ML estimates for real and hypothetical materials

compound, symmetry, case, theory, VBM depth below vacuum [eV]
Sr2GeSe4, P21/m, "(10-1) surface, from the bulk band edges", ML-r2SCAN+rVV10, 4.40